Task: estimate the ML-r²SCAN+rVV10 with HSE06 band edges result for the cubic iron(111)/orthorhombic GeAsSe(001) contact (remark: this method failed a lab check).
Answer: electron barrier 1.28 eV